Learned estimates of DFT results for known or invented materials

When the lanthanum titanium zinc arsenide La₃Ti₂Zn₁₅As₃ (space group P4̄3m) is calculated with ML-r2SCAN, the B is 86 GPa.
We ran ML-r2SCAN on CoPd₄Cu₃ intermetallic (space group F4̄3m) and found that its B is 174 GPa.